ML estimates for possibly hypothetical materials (not calculations)

ML-r2SCAN meta-GGA run on amorphous Fe77B16P7 (remark: a learned potential made the glass) finished: average coordination number = 12.1
ML-r2SCAN+rVV10 run on amorphous Ge₃₀Se₂₈S₄₂ (remark: a learned potential made the glass) finished: average coordination number = 2.6
ML-r2SCAN+rVV10 run on amorphous In₄₃Ti₄Te₅₃ (remark: a learned potential made the glass) finished: average coordination number = 3.7
ML-r2SCAN+rVV10 run on amorphous Sb₅₄Se₂₉Te₁₇ (remark: a learned potential made the glass) finished: average coordination number = 2.7
ML-r2SCAN+rVV10 run on amorphous Sb₁₇In₁₂Se₇₁ (remark: a learned potential made the glass) finished: average coordination number = 2.8
ML-r2SCAN+rVV10 run on amorphous Ag₁₆Sb₃₅Si₃₂Pb₁₇ (remark: a learned potential made the glass) finished: average coordination number = 5.3
ML-r2SCAN+rVV10 run on amorphous In₁₅Se₄₆Te₃₅S₄ (remark: a learned potential made the glass) finished: average coordination number = 2.7
ML-r2SCAN+rVV10 run on amorphous In₁₇Se₆₆S₁₇ (remark: a learned potential made the glass) finished: average coordination number = 2.7
ML-r2SCAN meta-GGA run on amorphous Au₄₂P₄₄Nb₁₄ (remark: a learned potential made the glass) finished: average coordination number = 8.1
ML-r2SCAN+rVV10 run on amorphous B₁₄Te₈₆ (remark: a learned potential made the glass) finished: average coordination number = 2.6
ML-r2SCAN+rVV10 run on amorphous S₄₂Ge₁₉Te₃₉ (remark: a learned potential made the glass) finished: average coordination number = 2.5
ML-r2SCAN+rVV10 run on amorphous B₅₁N₁₆C₃₃ (ρ = 3.231 g/cm³) (remark: a learned potential made the glass; the potential biases the coordination) finished: average coordination number = 4.4